Estimated by a model fitted to DFT

Formula & Space group & System & Method & Remark & Result \\
\hline
c-indium(III) oxide & - & N_O–Fe_i center & ML-predicted HSE06 & - & binding energy (positive if they attract) (N_O(-1) + Fe_i(+1) → N_O–Fe_i(0)) 0.8 eV \\
4H-silicon carbide & - & I_Si–Pt_C center & estimated HSE06 & - & binding energy (positive if they attract) (I_Si(0) + Pt_C(-1) → I_Si–Pt_C(-1)) 2.3 eV \\
gallium arsenide (GaAs) & - & diffusion of the Na_Ga-V_Ga complex, -5 charge state & surrogate HSE06 & - & migration barrier 2.15 eV \\
rhombohedral lithium tantalate & R3c, no. 161 & diffusion of the N_O-V_O complex, -1 charge state & surrogate r²SCAN & - & migration barrier 3.33 eV \\
silicon (Si) & - & diffusion of the Sn_Si-V_Si complex, +1 charge state & estimated HSE06 & - & migration barrier 1.94 eV \\
cadmium telluride (CdTe) & - & La_Cd–Fe_i center & ML-HSE06 & shallow levels aren't counted & transition level above valence band (+3/+2) 0.11 eV \\
alpha-aluminum oxide & R-3c, no. 167 & Be_Al–C_Al center & surrogate HSE06 & shallow levels aren't counted & transition level above valence band (-1/-2) 5.3 eV \\
monoclinic zirconium dioxide & - & Y_Zr–N_i center & ML-predicted HSE06 & - & binding energy (positive if they attract) (Y_Zr(-1) + N_i(+1) → Y_Zr–N_i(0)) 0.5 eV \\
zinc selenide (ZnSe) & - & C_Se–Zn_i center & ML-HSE06 & - & binding energy (positive if they attract) (C_Se(-1) + Zn_i(+2) → C_Se–Zn_i(+1)) 1.69 eV \\
aluminum nitride (AlN) & - & Sn_Al–V_Al center & ML-HSE06 & shallow levels aren't counted & transition level above valence band (+2/+1) 0.22 eV \\
germanium (Ge) & - & Te_Ge–Li_i center & ML-estimated HSE06 & shallow levels aren't counted & transition level above valence band (+3/+1) 0.44 eV \\
gallium nitride (GaN) & - & Ni_Ga–Ni_i center & ML-HSE06 & - & binding energy (positive if they attract) (between neutral defects) 2.01 eV \\
HZO (HfZrO4) & Pc, no. 7 & La_Hf–K_i center, chemically ordered alloy & surrogate HSE06 & shallow levels aren't counted & transition level above valence band (0/-2) 5.35 eV \\
BN & F-43m & Ge on B's site next to Mn on B's site & ML-estimated HSE06 & - & binding energy (positive if they attract) (Fermi level at the conduction band's bottom) 0.81 eV \\
IGZO (InGaZnO4) & P2/m, no. 10 & F_O–W_Zn center, chemically ordered alloy & ML-predicted HSE06 & shallow levels aren't counted & transition level above valence band (+5/+4) 1.27 eV \\
titanium nitride (TiN) & - & diffusion of the Pd_N-V_N complex & ML-estimated r²SCAN & - & migration barrier 3.29 eV \\
β-Si3N4 & P63/m & C on Si's site next to Ga on Si's site & ML-estimated HSE06 & - & binding energy (positive if they attract) (C_Si(0) + Ga_Si(0) → C_Si–Ga_Si(0)) 0.93 eV \\
cubic Y2O3 & Ia-3 & Sn on Y's site next to interstitial vanadium (V, which isn't a vacancy) & surrogate HSE06 & - & binding energy (positive if they attract) (Sn_Y(-2) + vanadium_i(-1) → Sn_Y–vanadium_i(-3)) 1.21 eV \\
wurtzite beryllium oxide & P63mc, no. 186 & Se_O–Ti_Be center & ML-estimated HSE06 & shallow levels aren't counted & transition level above valence band (+2/+1) 4.11 eV \\
rutile titanium dioxide & - & Be_Ti–Li_i center & ML-estimated HSE06 & - & binding energy (positive if they attract) (Fermi level at the host's own trapped hole's level) 0.4 eV \\
2H-molybdenum disulphide & P63/mmc, no. 194 & B_Mo–V_S center & ML-estimated HSE06 & shallow levels aren't counted & transition level above valence band (0/-1) 0.6 eV \\
ceria (cerium dioxide) & - & In_Ce–W_Ce center & ML-HSE06 & shallow levels aren't counted & transition level above valence band (0/-1) 3.2 eV \\
beta-Ga2O3 & C2/m & Fe on Ga's site next to Na on Ga's site & ML-estimated HSE06 & shallow levels aren't counted & transition level below conduction band (-1/-2) 2.42 eV \\
C & Fd-3m & Sb on C's site next to a vacancy of C & estimated HSE06 & - & binding energy (positive if they attract) (Sb_C(+1) + v_C(0) → Sb_C–v_C(+1)) 7.89 eV \\
monoclinic HfO2 & P21/c & Mg on Hf's site next to Re on Hf's site & ML-estimated HSE06 & shallow levels aren't counted & transition level above valence band (-1/-2) 4.2 eV \\
rhombohedral LAO & R-3c, no. 167 & Si interstitial migration, neutral & ML-r²SCAN & - & migration barrier 1.3 eV \\
ZnTe & F-43m & Si migration by the interstitial mechanism, zinc-blende, charge 0 & ML-r²SCAN & - & migration barrier 0.52 eV \\
zirconium silicate (ZrSiO4) & I41/amd, no. 141 & Re_Si–Te_O center & surrogate HSE06 & - & binding energy (positive if they attract) (Fermi level at the valence band's top) -2.29 eV \\
rutile tin dioxide & - & C_Sn–Sc_Sn center & ML-predicted HSE06 & - & binding energy (positive if they attract) (between neutral defects) 1.1 eV \\
zincblende SiGe & F-43m, no. 216 & Mg_Si–F_i center, chemically ordered alloy & estimated HSE06 & shallow levels aren't counted & transition level above valence band (+1/0) 0.07 eV \\
sinoite (disilicon dinitride oxide) & - & C_N–Ni_i center & surrogate HSE06 & shallow levels aren't counted & transition level above valence band (+1/0) 1.88 eV \\
fluorite-type calcium fluoride & Fm-3m, no. 225 & Ta interstitial migration, +2 charge state & ML-estimated r²SCAN & - & migration barrier 2.46 eV \\